Machine-learning estimates, not calculations

According to ML-estimated r2SCAN+rVV10, Cd (0001)/Li2CO3 (001) (zabuyelite type) (remark: this method failed a lab check: a work of adhesion's change between two substrates) has an ideal work of separation (W_sep) of 0.37 J m⁻².
At the ML-estimated r2SCAN+rVV10 level, tetragonal MnAl (001) deposited on monoclinic Nb6C5 (021) shows a separation work of 3.71 J m⁻².
According to ML-estimated r2SCAN+rVV10, monoclinic Ga4GeO8 (20-1) deposited on trigonal CaI2 (0001) has a separation work of 0.19 J m⁻².
According to ML-estimated r2SCAN+rVV10, hexagonal Nb3S4 (10-10) deposited on C40 NbGe2 (10-10) has a separation work of 2.3 J m⁻².
At the ML-estimated r2SCAN+rVV10 level, hexagonal ScTe (10-13) deposited on cubic Li2S (111) (remark: this method failed a lab check: work of separation) shows a separation work of 0.65 J m⁻².
According to ML-estimated r2SCAN+rVV10, hexagonal GdInO3 (10-10) deposited on cubic CsBr (100) has a separation work of 0.51 J m⁻².
According to ML-estimated r2SCAN+rVV10, Fd-3m SrPd2(100) on Cmcm YGe3(010) has a separation work of 2.91 J m⁻².
According to ML-estimated r2SCAN+rVV10, Cu3Au-type PaIr3 (100) deposited on cubic TiRu (100) has a separation work of 6.09 J m⁻².
At the ML-estimated r2SCAN+rVV10 level, MAX-phase Ti2AlN (0001) deposited on spinel MgIn2S4 (100) (remark: this method failed a lab check: work of separation) shows a separation work of 2.86 J m⁻².
According to ML-estimated r2SCAN+rVV10, tetragonal SnO2 (110) deposited on trigonal CaMg2N2 (0001) has a separation work of 1.45 J m⁻².
At the ML-estimated r2SCAN+rVV10 level, P63/mmc Co(0001) on Fm-3m Cs2PtCl6(111) (remark: this method failed a lab check: work of separation) shows a separation work of 0.7 J m⁻².
According to ML-estimated r2SCAN+rVV10, cubic BaSnO3 (110) deposited on perovskite PrScO3 (100) has a separation work of 3.02 J m⁻².
At the ML-estimated r2SCAN+rVV10 level, hexagonal Hf (0001) deposited on cubic Nb3Sn (111) shows a separation work of 3.64 J m⁻².
At the ML-estimated r2SCAN+rVV10 level, hexagonal TaB2 (10-11) deposited on hexagonal NbSe2 (0001) shows a separation work of 0.96 J m⁻².
According to ML-estimated r2SCAN+rVV10, RuAl(110) on NbN(110) (rock salt structure) (remark: this method has passed no lab check, and failed one on pairs that react) has an ideal work of separation (W_sep) of 3.83 J m⁻².
At the ML-estimated r2SCAN+rVV10 level, hexagonal Co (0001) deposited on monoclinic ZnSiO3 (110) (remark: this method failed a lab check: work of separation) shows a separation work of 1.33 J m⁻².